Rough figures, taken from calculations and perturbed at random

* ZrO2, interstitial As in charge state -1, monoclinic: approximate r2SCAN hopping barrier for long-range diffusion (within the (1 0 0) plane) 1.47 eV
* GeO2, +2 state of Sn interstitial, rutile: approximate HSE06 (remark: r2SCAN's barrier changed by -0.31 eV from the smaller supercell to the larger, so it may not be converged in the cell's size; In r2SCAN, at the highest saddle, a mostly filled level lies 0.25 eV above the host's conduction edge, so with that method's gap the defect may not hold this charge there) energy barrier for diffusion (excluding formation) (within the (0 0 1) plane) 3.31 eV
* 3C-SiC [F-43m], nearest-neighbour configuration of the Al_Si substitutional defect and the B-on-C substitution: approximate HSE06 -1/-2 level relative to the VBM 1.62 eV
* polar orthorhombic HfO2, Mg-on-Hf substitution in the first coordination shell of La occupying one Hf site: approximate HSE06 (remark: the host may rearrange around Mg_Hf(0)) binding energy associated with La_Hf(-1) + Mg_Hf(0) → La_Hf–Mg_Hf(-1) 1.15 eV
* α-Al2O3, Ge_Al substitution next to a Mg_Al substitution: approximate HSE06 energy of the 0/-2 transition above the valence band top 5.74 eV
* CdTe [F-43m], vacancy-assisted Ti on Cd sites (with V_Cd), q = 0, zinc-blende: approximate HSE06 kinetic barrier to long-range diffusion (in all three dimensions) 1.47 eV
* wurtzite GaN, Ca_Ga substitutional defect next to one As atom in place of a host N atom: approximate HSE06 (remark: As_N–Ca_Ga can rearrange into a lower defect) fixed-charge binding energy (q = -1) -0.23 eV
* zinc-blende GaAs, interstitial Pt atom, q = 0: approximate r2SCAN hopping barrier for long-range diffusion (in all three dimensions) 0.97 eV
* HfZrO4 [Pc], La substituting for Hf in the first coordination shell of substitutional Al on the Hf site, an ordered alloy: approximate HSE06 (remark: the host may rearrange around Al_Hf–La_Hf(+1); the host may rearrange around La_Hf(+1)) binding energy (attraction positive) for Al_Hf(0) + La_Hf(+1) → Al_Hf–La_Hf(+1) 1.42 eV
* β-Ga2O3, nearest-neighbor pair of lithium in place of one gallium atom and hafnium in place of one gallium atom: approximate HSE06 charge transition level (+1/0) below the conduction band minimum 3.4 eV
* HfSiO4 [I41/amd], P migration by the interstitial mechanism, zircon-type, charge +5: approximate HSE06 (remark: r2SCAN's barrier changed by -0.31 eV from the smaller supercell to the larger, so it may not be converged in the cell's size; In r2SCAN a form with the displaced host atom further from the guest, or the host further rearranged, lies up to 0.6 eV below the lowest compact form) migration energy (along [0 0 1]) 1.18 eV
* ZrSiO4, interstitial Ta atoms, q = +5, zircon-type: approximate r2SCAN activation energy for migration (along [0 0 1]) 1.18 eV
* wurtzite AlN, Ga occupying one Al site and substitutional Sc on the Al site on neighbouring sites: approximate HSE06 (remark: at or just beyond a band edge in HSE06) 0/-1 level relative to the VBM 6.15 eV
* quartz (SiO2) [P3221], P on Si's site next to interstitial O: approximate HSE06 binding energy for E_F pinned at the conduction band's bottom -0.74 eV
* B1 MgO, nearest-neighbor pair of Sc at a Mg site and F on the O site: approximate HSE06 stabilization energy of the pair in F_O(+1) + Sc_Mg(0) → F_O–Sc_Mg(+1) -0.12 eV
* InGaZnO4 [P2/m], substitutional Li on the Zn sublattice paired with a missing O atom, an ordered alloy: approximate HSE06 equilibrium binding energy at the conduction band's bottom -0.02 eV